Surrogate-model predictions

| Crystal | Method | Remark | Ideal work of separation (W$_{sep}$) [J/m^2] |
|---|---|---|---|
| Cu$_{3}$Al(100)/LaB$_{6}$(111) | estimated r2SCAN+rVV10 | - | 1.9 |
| Pd$_{3}$Te$_{2}$(010)/BaSrTi$_{2}$O$_{6}$(110) [perovskite (100)] | estimated r2SCAN+rVV10 | this method failed a lab check: work of separation | 1 |
| HfMo$_{2}$(110)/MoP(10$\bar{1}$1) | estimated r2SCAN+rVV10 | - | 4.7 |
| Au(111)/Fe$_{2}$O$_{3}$(0001) | estimated r2SCAN+rVV10 | this method failed a lab check: work of separation | 1.2 |